Machine-learning estimates, not calculations

crystal	space group	case	functional	remark	result
monoclinic HfO$_2$	-	Al on the Hf site neighboring a vacancy on the Hf sublattice	ML-estimated hybrid DFT (HSE06)	-	binding energy of the complex for $\mathrm{Al_{Hf}}$′ + $\mathrm{V_{Hf}}$′′ ⇌ ($\mathrm{Al_{Hf}}$-$\mathrm{V_{Hf}}$)′′′ (energy released on pairing) 0.76 eV
CuAu-I ordered In$_{0.5}$Ga$_{0.5}$As	No. 115	Cu on the Ga site neighboring Cu on the Ga site, an ordered alloy	ML-estimated hybrid DFT (HSE06)	-	binding energy of the complex for $\mathrm{Cu_{Ga}}$′ + $\mathrm{Cu_{Ga}}^{×}$ ⇌ ($\mathrm{Cu_{Ga}}$-$\mathrm{Cu_{Ga}}$)′ (energy released on pairing) 0.23 eV
zinc blende ZnTe	No. 216	interstitial Hf ($\mathrm{Hf_{i}}$) diffusion, doubly positive	ML-estimated hybrid DFT (HSE06)	-	migration barrier 1.48 eV
wurtzite AlN	P63mc	W on Al's site next to interstitial Ni	ML-hybrid DFT (HSE06)	-	binding energy of the complex for $\mathrm{W_{Al}}^{•••}$ + $\mathrm{Ni_{i}}^{•}$ ⇌ ($\mathrm{W_{Al}}$-$\mathrm{Ni_{i}}$)$^{••••}$ (energy released on pairing) -1.65 eV
3C-SiC	No. 216	interstitial Ru ($\mathrm{Ru_{i}}$) diffusion, net charge +4	ML-DFT (r2SCAN)	-	migration barrier 3.57 eV
zinc blende GaAs	-	Si on the Ga site neighboring a C interstitial	ML-hybrid DFT (HSE06)	shallow levels aren't counted	acceptor ionization energy (0/-) 1.24 eV
rock salt MgO	-	Zn on the Mg site neighboring a Cl interstitial	ML-estimated hybrid DFT (HSE06)	-	binding energy of the complex for $\mathrm{Zn_{Mg}}$′ + $\mathrm{Cl_{i}}$′ ⇌ ($\mathrm{Zn_{Mg}}$-$\mathrm{Cl_{i}}$)′′ (energy released on pairing) 0.32 eV
alpha-Al2O3	R-3c	Be on Al's site next to N on O's site	ML-hybrid DFT (HSE06)	-	binding energy of the complex for $\mathrm{Be_{Al}}^{×}$ + $\mathrm{N_{O}}^{••}$ ⇌ ($\mathrm{Be_{Al}}$-$\mathrm{N_{O}}$)$^{••}$ (energy released on pairing) 2.89 eV
α-quartz GeO$_2$	No. 152	interstitial N ($\mathrm{N_{i}}$) diffusion, net charge 0	surrogate DFT (r2SCAN)	-	migration barrier 1.35 eV
wurtzite GaN	-	vacancy on the Ga sublattice neighboring a Li interstitial	ML-predicted hybrid DFT (HSE06)	shallow levels aren't counted	trap depth E$_c$ − E$_t$ (0/-) 2.15 eV
α-SnO	-	F on the O site neighboring a Cl interstitial	estimated hybrid DFT (HSE06)	shallow levels aren't counted	trap level E$_t$ − E$_v$ (2+/0) 0.11 eV
BAs	F-43m	Bi migration by the interstitial mechanism, zinc-blende, charge 0	ML-estimated DFT (r2SCAN)	-	migration barrier 1.88 eV
cubic Y$_2$O$_3$	-	As on the Y site neighboring Mn on the Y site	surrogate hybrid DFT (HSE06)	shallow levels aren't counted	trap level E$_t$ − E$_v$ (3-/4-) 5.58 eV
sphalerite (ZnS)	-	Li interstitial neighboring a Mn interstitial	ML-hybrid DFT (HSE06)	-	binding energy of the complex for E$_F$ = E$_v$ + E$_g$/2 (energy released on pairing) -0.11 eV
alpha-quartz SiO$_2$	-	Br on the O site neighboring a Cu interstitial	ML-hybrid DFT (HSE06)	-	binding energy of the complex for $\mathrm{Br_{O}}^{•}$ + $\mathrm{Cu_{i}}^{••}$ ⇌ ($\mathrm{Br_{O}}$-$\mathrm{Cu_{i}}$)$^{•••}$ (energy released on pairing) -1.41 eV
bcc Ta	No. 229	$\mathrm{V_{Ta}}$-mediated $\mathrm{P_{Ta}}$ diffusion	ML-DFT (r2SCAN)	-	migration barrier 1.08 eV
Ti	P63/mmc	As migration by the vacancy mechanism, hcp, on Ti's site, paired with a vacancy of Ti	ML-predicted DFT (r2SCAN)	-	migration barrier 1.01 eV
2H-WSe2	P63/mmc	Cd on W's site next to a vacancy of Se	ML-predicted hybrid DFT (HSE06)	-	binding energy of the complex for $\mathrm{Cd_{W}}$′′ + $\mathrm{V_{Se}}$′ ⇌ ($\mathrm{Cd_{W}}$-$\mathrm{V_{Se}}$)′′′ (energy released on pairing) 0.46 eV
Sc2O3	Ia-3	S migration by the interstitial mechanism, bixbyite, charge -2	estimated hybrid DFT (HSE06)	-	migration barrier 1.83 eV
GaSb	F-43m	Hf migration by the interstitial mechanism, zinc-blende, charge +1	surrogate DFT (r2SCAN)	-	migration barrier 1.58 eV
diamond-cubic Si	No. 227	$\mathrm{V_{Si}}$-mediated $\mathrm{Ti_{Si}}$ diffusion, singly positive	surrogate DFT (r2SCAN)	-	migration barrier 1.92 eV
rhombohedral perovskite LaAlO$_3$	-	Ca on the La site neighboring Ga on the Al site	surrogate hybrid DFT (HSE06)	shallow levels aren't counted	trap level E$_t$ − E$_v$ (+/-) 0.32 eV
antiferrodistortive SrTiO$_3$	-	Fe on the Ti site neighboring Mo on the Sr site	estimated hybrid DFT (HSE06)	-	binding energy of the complex for $\mathrm{Fe_{Ti}}$′′ + $\mathrm{Mo_{Sr}}^{×}$ ⇌ ($\mathrm{Fe_{Ti}}$-$\mathrm{Mo_{Sr}}$)′′ (energy released on pairing) 0.2 eV
monoclinic ZrO2	P21/c	Sn on Zr's site next to interstitial H	surrogate hybrid DFT (HSE06)	shallow levels aren't counted	trap level E$_t$ − E$_v$ (-/3-) 4.51 eV